Rough figures, taken from calculations and perturbed at random

approximate DFT-HSE06 run on theta-Al2O3, (Hf_Al + F_O) complex finished: (2+/0) CTL above the VBM = 4.65 eV
approximate DFT-HSE06 run on monoclinic HfO2, (Cu_i + Sr_Hf) complex (remark: the host may rearrange around Sr_Hf–Cu_i(-3)) finished: (1-/3-) CTL above the VBM = 5.45 eV